The following values are all machine-learning estimates of the named functional's results, rather than calculations or measurements. Some random noise has been added.

In ML-predicted r2SCAN, the interfacial segregation energy (energy at the preferred interface site, taking the semiconductor interior as zero) associated with S at an interstitial site at the Re/Si(110) interface (remark: an idealized interface) is -2.0 eV.
For the interface segregation energy of a substitutional In atom at the junction of TiSi2 and SiGe(110) (remark: an idealized interface), ML-predicted r2SCAN yields about -0.66 eV.
ML-predicted r2SCAN puts the segregation energy (best interface site versus semiconductor bulk, negative values favour pile-up) for the YS (relaxed from COD 1539528)/Si(111) interface with one Cr atom in an interstitial position (remark: an idealized interface) at -0.58 eV.
Question: For a single H interstitial sitting between the Zr5Ge3 (Mn5Si3 type) film and the Si(110) surface (remark: an idealized interface), what is the best-site segregation energy (interface minus semiconductor interior) in ML-predicted r2SCAN? Answer: about -1.37 eV.
Q: What is the ML-predicted r2SCAN solute segregation energy (energy with the dopant at its preferred interface site less that with it in the semiconductor) for Al on the Si sublattice at the Si(110) face beneath a layer of Ti3Rh5 (remark: an idealized interface)? A: about -1.56 eV.
Next is a single Pt interstitial placed at the Cd-on-Si(001) interface (remark: an idealized interface), where ML-predicted r2SCAN puts the best-site segregation energy (interface minus semiconductor interior) at -2.2 eV.
Within ML-predicted r2SCAN, the segregation energy (final minus initial energy as the dopant leaves the semiconductor interior for the best interface site) for interstitial Ti at the interface of Si(111) with an overlayer of Er (remark: an idealized interface) comes to -0.91 eV.
The entry for the LaSi2 (ThSi2 type)/SiGe(110) heterointerface hosting substitutional Se on the Si site (remark: an idealized interface) records the ML-predicted r2SCAN dopant segregation energy as about -3.8 eV.
[ML-predicted r2SCAN] The segregation energy (energy change on moving the dopant from inside the semiconductor to its most stable interface site) for the amorphous TaYO4/Si(001) interface with B on the Si sublattice (remark: an idealized interface; a learned potential made the glass) is -0.7 eV.
For a system consisting of Sb on the Si sublattice at the HfN/Si(111) interface (remark: an idealized interface), the ML-predicted r2SCAN interfacial dopant segregation energy is -0.12 eV.
ML-predicted r2SCAN predicts the interface segregation energy (referenced to the dopant inside the semiconductor, negative if the best interface site attracts it) for Sc at an interstitial site located at the Ge(001)/amorphous TiO2 boundary (remark: an idealized interface; a learned potential made the glass) to be -6.25 eV.
We consider substitutional Te at the interface of VSi2 on Ge(110) (remark: an idealized interface), for which the ML-predicted r2SCAN segregation energy (final minus initial energy as the dopant leaves the semiconductor interior for the best interface site) is -2.49 eV.
According to ML-predicted r2SCAN, the segregation energy (best interface site versus semiconductor bulk, negative values favour pile-up) for Sc at an interstitial site at the SiGe(110) face beneath a layer of Tl (hcp) (remark: an idealized interface) equals -2.5 eV.
Evaluating the best-site segregation energy (interface minus semiconductor interior) for C substituting for Si at the buried interface of amorphous Y2O3-covered Si(001) (remark: an idealized interface; a learned potential made the glass) with ML-predicted r2SCAN gives -1.1 eV.
The short answer is that the ML-predicted r2SCAN dopant segregation energy (positive if the dopant prefers the semiconductor interior to every interface site) for the Pt interstitial at the buried interface of Nb (bcc)-covered SiGe(110) (remark: an idealized interface) is -3.1 eV.
Note that the ML-predicted r2SCAN dopant segregation energy (positive if the dopant prefers the semiconductor interior to every interface site) for the Ni interstitial at an interface site in the amorphous Tm0.9Zn0.1O1.45/Ge(001) stack (remark: an idealized interface; a learned potential made the glass) is -1.3 eV.
The table lists the ML-predicted r2SCAN segregation energy for the F interstitial where NbIr meets Si(110) (remark: an idealized interface) as -1.68 eV.
